Machine-learning estimates, not calculations

Calculations on the N_i defect next to Pd substituting for Si in zinc-blende SiGe (space group F-43m) (an ordered alloy) with ML-HSE06 yield a binding energy, neutral complex from neutral partners of 0.75 eV.
Calculations on Sn on Hf's site next to Ta on Hf's site in HfO2 (space group Pca21) with ML-HSE06 yield a complex binding energy for total charge -4 of -0.18 eV.
Calculations on the Sb-on-Si substitution adjacent to the Cr interstitial in diamond cubic Si with ML-predicted HSE06 yield a binding energy, neutral complex from neutral partners of 0.08 eV.
With ML-HSE06, we obtain for Ga substituting for C paired with a Sn atom occupying a C site in 4H-SiC a pair binding energy (Ga_C(-1) + Sn_C(0) → Ga_C–Sn_C(-1)) of -0.15 eV.
With estimated HSE06, we obtain for a nearest-neighbor pair of a Be_i interstitial and a Se atom occupying an O site in corundum (Al2O3) an energy gain upon Se_O(+2) + Be_i(+2) → Se_O–Be_i(+4) of -1.02 eV.
Calculations on the O_i-O_i pair in diamond-cubic Ge (space group Fd-3m) with ML-HSE06 yield a neutral binding energy of 0.6 eV.
With ML-predicted HSE06, we obtain for a complex of Te replacing an O atom and a Li atom at an interstitial site in α-quartz SiO2 a pair binding energy at total charge +2 of -0.69 eV.
Calculations on a complex of substitutional sodium on the hafnium sublattice and a fluorine atom at an interstitial site in HfZrO4 (space group Pc) (an ordered alloy) with estimated HSE06 yield a binding energy of the pair in charge state -4 of 0.25 eV.